{"compound": "Be(0001)/wurtzite-structured ZnO(10−10)", "method": "ML-r²SCAN+rVV10", "remark": "this method failed a lab check", "interface separation energy [J m-2]": 1.63}